Surrogate-model predictions

Pm-3m NdHg(110) on Pnnm Ti2Se(110) by ML-predicted r2SCAN+rVV10 → work of interfacial separation 2.34 J m-2
P42/mmc PtS(110) on Cmcm InI(001) by ML-predicted r2SCAN+rVV10 → work of interfacial separation 1.15 J m-2
Pnnm CrB4(101) on I41/amd TiO2(112) by ML-predicted r2SCAN+rVV10 (remark: this method failed a lab check: work of separation) → work of interfacial separation 1.99 J m-2
Pm-3m ZrRu(110) on Fm-3m ZrC(100) by ML-predicted r2SCAN+rVV10 → work of interfacial separation 2.83 J m-2
scheelite-type CaWO4(001) with a La(111) overlayer by ML-predicted r2SCAN+rVV10 (remark: this method failed a lab check: a work of adhesion's change between two substrates) → work of separation (WoS) 1.16 J m-2
P4/mmm MnPt(001) on Fm-3m Co2MnAl(100) by ML-predicted r2SCAN+rVV10 → work of interfacial separation 5.11 J m-2
PrScO3(100) grown on ZnO(11-20) by ML-predicted r2SCAN+rVV10 → work of interfacial separation 1.59 J m-2
ScNi2(111) grown on CdF2(111) by ML-predicted r2SCAN+rVV10 (remark: this method failed a lab check: work of separation) → work of interfacial separation 2.97 J m-2